Likewise, Ag$_2$TiS$_3$ possesses an ML-estimated thermal conductivity κ of 0.54 W/(m K).
Likewise, Sn$_3$Bi$_2$Te$_6$ possesses an ML-estimated band gap of 0.52 eV.
Likewise, RbPrNiO3 possesses an ML-estimated band gap of 2.3 eV.
Likewise, CaIF (P4/nmm, No. 129) possesses an ML-estimated second-order elastic constant C33 of 17.9 gigapascals.
Likewise, ZnFeSTe (Pmc2$_1$, No. 26) possesses an ML-estimated band gap of 0.68 eV.
Likewise, NdZrTaO$_6$ possesses an ML-estimated static relative permittivity of 36.
Likewise, Zn$_2$CrSb$_2$ [P-3m1, No. 164] possesses an ML-estimated phonon thermal conductivity of 3.60 W/(m K).
Likewise, K0.9Rb0.1F possesses an ML-estimated band gap of 10.6 eV.
Likewise, Si$_{0.8}$Ge$_{0.2}$O$_2$ possesses an ML-estimated hardness H of 1207 HV.
Likewise, NdMgCu₄ possesses an ML-estimated Debye temperature of 279 K.
Likewise, RbNd1.6Pr0.4HO3 possesses an ML-estimated band gap of 3.7 eV.
Likewise, Ca$_{0.2}$Sr$_{0.8}$BrF possesses an ML-estimated elastic stiffness constant C11 of 63 GPa.